Machine-learning estimates, not calculations

compound, case, functional, remark, (-1/-2) level measured from the valence band maximum [eV]
ferroelectric orthorhombic HfO2, Sr substituting for Hf next to the Mo_Hf substitutional defect, ML-estimated HSE06, shallow levels aren't counted, 3.63